Approximate values from a learned model for possibly hypothetical materials

ML-r2SCAN run on Mn₂Rh (C2/m) finished: reflectance at 633 nm = 59.3 %